Estimated by a model fitted to DFT

When the Mg-Mo pair (MgCd–MoCd) in zinc-blende CdTe (No. 216) is calculated with estimated HSE06, the complex binding energy (Fermi level at the valence band maximum, > 0 is attractive) is 0.05 eV.
When the C-C pair (CAl–CN) in 2H-AlN is calculated with ML-predicted HSE06 (remark: shallow levels aren't counted), the (1+/0) charge transition level above the VBM is 1.14 eV.
We ran ML-estimated HSE06 on the La-Cr pair (La(Zn)–Cr(i)) in wurtzite ZnO (No. 186) (remark: shallow levels aren't counted) and found that its (3+/2+) charge transition level below the CBM is 1.59 eV.
We ran surrogate HSE06 on the In-Si pair (InGa–SiN) in α-GaN and found that its complex binding energy (In(Ga)[0] + Si(N)[3+] -> (In(Ga)–Si(N))[3+], > 0 is attractive) is 0.73 eV.
We ran surrogate HSE06 on the Ca-Cu pair (Ca(Ge)–Cu(i)) in quartz-type GeO2 (remark: shallow levels aren't counted) and found that its (1+/0) charge transition level above the VBM is 1.72 eV.
We ran ML-HSE06 on W on Hf's site next to interstitial Ni in monoclinic HfO2 (P21/c) and found that its complex binding energy (W(Hf)[1−] + Ni(i)[0] -> (W(Hf)–Ni(i))[1−], > 0 is attractive) is 0.74 eV.
We ran ML-r2SCAN on P hopping between interstitial positions in GaSb (No. 216) (zinc-blende, q=0) and found that its migration barrier is 0.48 eV.
We ran ML-estimated HSE06 on the As-Cr pair (As(N)–Cr(i)) in BN (No. 216) (remark: shallow levels aren't counted) and found that its (2+/1+) charge transition level above the VBM is 2.48 eV.
We ran ML-r2SCAN on W migration by the vacancy mechanism in SiC (F-43m) (3C, on C's site, paired with a vacancy of C, charge 0) and found that its migration barrier is 5.16 eV.
When the N-S pair (NGe–SSi) in zinc-blende Si0.5Ge0.5 (No. 216) (modeled as an ordered alloy) is calculated with ML-predicted HSE06 (remark: shallow levels aren't counted), the (0/1−) charge transition level above the VBM is 1.01 eV.
We ran estimated HSE06 on the Ti-N pair (Ti(W)–N(i)) in tungstenite (WS2) (No. 194) and found that its complex binding energy (Ti(W)[1−] + N(i)[1+] -> (Ti(W)–N(i))[0], > 0 is attractive) is 1.2 eV.
When the Cr-Cr pair (Cr(i)–Cr(i)) in diamond cubic Si is calculated with estimated HSE06, the complex binding energy (Fermi level at the conduction band minimum, > 0 is attractive) is 0.98 eV.
We ran ML-estimated HSE06 on the Sn-Te pair (SnIn–TeP) in zinc-blende InP (remark: shallow levels aren't counted) and found that its (2+/0) charge transition level above the VBM is 1.32 eV.
We ran ML-predicted HSE06 on Mg on Si's site next to interstitial Mn in beta-Si3N4 (P63/m) and found that its complex binding energy (Mg(Si)[2−] + Mn(i)[0] -> (Mg(Si)–Mn(i))[2−], > 0 is attractive) is 0.45 eV.
When the N-Ti pair (NO–TiLa) in rhombohedral LaAlO3 (No. 167) is calculated with surrogate HSE06, the complex binding energy (N(O)[1−] + Ti(La)[1−] -> (N(O)–Ti(La))[2−], > 0 is attractive) is 0.14 eV.
We ran ML-HSE06 on the Zn-Ni pair (Zn(Mo)–Ni(i)) in 2H-MoS2 (No. 194) and found that its complex binding energy (neutral pair from neutral constituents, > 0 is attractive) is 1.64 eV.
We ran surrogate HSE06 on the Sc-H pair (Sc(Ga)–H(i)) in zinc-blende GaAs and found that its complex binding energy (Fermi level at the valence band maximum, > 0 is attractive) is 0.25 eV.
When As hopping between interstitial positions in SnO (No. 129) (tetragonal, q=-1) is calculated with estimated HSE06, the migration barrier is 0.97 eV.
When vacancy-assisted diffusion of substitutional Cd on Ga sites in GaP (No. 216) (zinc-blende, q=-4) is calculated with ML-r2SCAN, the migration barrier is 2.11 eV.
We ran surrogate HSE06 on the C-N pair (C(i)–N(i)) in cubic diamond (C) and found that its complex binding energy (Fermi level at the valence band maximum, > 0 is attractive) is 3.96 eV.
We ran ML-predicted HSE06 on C on Mg's site next to interstitial Fe in MgO (Fm-3m) and found that its complex binding energy (C(Mg)[0] + Fe(i)[0] -> (C(Mg)–Fe(i))[0], > 0 is attractive) is 2.77 eV.
We ran ML-HSE06 on B on Ge's site next to interstitial N in diamond-cubic Ge (Fd-3m) and found that its complex binding energy (Fermi level in the middle of the gap, > 0 is attractive) is 0.97 eV.
When S hopping between interstitial positions in Al2O3 (No. 167) (corundum, q=0) is calculated with ML-HSE06, the migration barrier is 1.38 eV.
We ran surrogate HSE06 on the Fe-vacancy pair (FeIn–VIn) in bixbyite In2O3 and found that its complex binding energy (Fe(In)[0] + V(In)[0] -> (Fe(In)–V(In))[0], > 0 is attractive) is 0.33 eV.
We ran ML-HSE06 on the C-vacancy pair (CO–VGa) in beta-Ga2O3 (remark: shallow levels aren't counted) and found that its (1+/1−) charge transition level above the VBM is 3.42 eV.
When In on Zr's site next to N on O's site in HfZrO4 (Pc) (an ordered alloy) is calculated with ML-HSE06 (remark: shallow levels aren't counted), the (3+/2+) charge transition level above the VBM is 1.48 eV.
When Sn migration by the interstitial mechanism in CaF2 (Fm-3m) (fluorite-type, charge +2) is calculated with ML-HSE06, the migration barrier is 1.81 eV.
We ran surrogate r2SCAN on Al migration by the interstitial mechanism in ZrO2 (P21/c) (monoclinic, charge +1) and found that its migration barrier is 2.35 eV.
We ran surrogate HSE06 on the Ca-Zr pair (CaSi–ZrSi) in alpha-quartz SiO2 (No. 154) (remark: shallow levels aren't counted) and found that its (1−/2−) charge transition level above the VBM is 3.52 eV.
We ran ML-HSE06 on the Na-Nb pair (NaTi–NbTi) in rutile (TiO2) and found that its complex binding energy (neutral pair from neutral constituents, > 0 is attractive) is 3.1 eV.
We ran ML-predicted HSE06 on the Ge-P pair (GeHf–PSi) in zircon-type HfSiO4 (remark: shallow levels aren't counted) and found that its (3−/5−) charge transition level above the VBM is 6.97 eV.
When the Ca-W pair (CaIn–WGa) in CuAu-type In0.5Ga0.5As (modeled as an ordered alloy) is calculated with ML-predicted HSE06 (remark: shallow levels aren't counted), the (1+/0) charge transition level above the VBM is 0.45 eV.